Estimated by a model fitted to DFT

Pnnm PtGe2(101) on P4/nmm LaOF(001) by surrogate r²SCAN+rVV10 (remark: this method failed a lab check: work of separation) → W_sep 0.74 J m-2
cubic Na(110) grown on cubic Lu2O3(110) by surrogate r²SCAN+rVV10 (remark: this method failed a lab check: work of separation) → W_sep 0.7 J m-2
tetragonal Zr2Si(101) grown on cubic V(110) by surrogate r²SCAN+rVV10 → W_sep 3.78 J m-2
hexagonal Yb3Si5(10-11) grown on cubic CuI(110) by surrogate r²SCAN+rVV10 (remark: this method failed a lab check: work of separation) → W_sep 0.99 J m-2
RuAl(110) coating on orthorhombic perovskite-structured CaSnO3(001) by surrogate r²SCAN+rVV10 (remark: this method failed a lab check: a work of adhesion's change between two substrates) → W_sep 2.22 J m-2
Cmce CoGe2(110) on P-31m SrSb2O6(11-20) by surrogate r²SCAN+rVV10 (remark: this method failed a lab check: work of separation) → W_sep 1.65 J m-2
cubic Co2MnAl(110) grown on cubic SrHg(100) by surrogate r²SCAN+rVV10 → W_sep 2.18 J m-2
Cu(111) on TiSi(110) (FeB structure) by surrogate r²SCAN+rVV10 (remark: this method has passed no lab check, and failed one on pairs that react) → W_sep 2.71 J m-2